Surrogate-model predictions for real and hypothetical materials (not calculations):

We ran ML-r2SCAN+rVV10 with HSE06 band edges on the cubic RbI (100)/orthorhombic AlGaN₂ (100) [wurtzite (11-20)] interface and found that its valence band offset ΔEv (positive if lower in the substrate) is -0.43 eV.
When melt-quenched amorphous Mg-Zn-O (cation ratio Mg:Zn = 58:42) is calculated with ML-DFT (r2SCAN) (remark: a learned potential made the glass), the static k value is 10.7.
We ran ML-r2SCAN+rVV10 on amorphous Sn33In32Ga19Sb16 oxide (remark: a learned potential made the glass) and found that its Young's modulus is 116 GPa.
We ran ML-DFT (r2SCAN) on an amorphous SiO₂/HfO₂ stack with a layer of germanium oxide at a cation areal density of 3.6×10¹⁴ cm⁻² (remark: a learned potential made the glass; this method failed a lab check; the HfO2 is largely crystalline) and found that its ΔVT is -0.060 V.
When BL (IO)₂SO₄ is calculated with ML-r2SCAN+rVV10 (remark: this method failed a lab check), the ideal work of separation is 0.266 J m-2.
When melt-quenched amorphous silicon hafnium yttrium oxide (Si₀.₅₄Hf₀.₃₃Y₀.₁₃O₁.₉₃₅) is calculated with ML-DFT (r2SCAN) (remark: a learned potential made the glass), the static k value is 9.0.
When a PdCu contact on O-terminated diamond (100) is calculated with ML-DFT (r2SCAN), the specific interfacial energy is -0.34 J m-2.
We ran ML-r2SCAN+rVV10 with HSE06 band edges on a trigonal Ag₂F (011̄1)/tetragonal Ba₂ZnN₂ (110) Schottky contact (remark: this method failed a lab check) and found that its barrier height ΦBn is 0.52 eV.
When Pd₆AlSb (P4/mmm) is calculated with ML-DFT (r2SCAN), the formation energy from the elements is -0.51 eV/atom.
When the Hf₂B₂O₇ (001) surface (P4₁2₁2) is calculated with ML-DFT (r2SCAN), the E_surf is 1.12 J m-2.
We ran ML-r2SCAN+rVV10 on the Ti₂WO₇ (111) surface (P1) and found that its E_surf is 0.95 J m-2.
We ran ML-r2SCAN+rVV10 on ZnCsBrCl₂ (P2₁/m) and found that its electron band mass is 0.44 mₑ.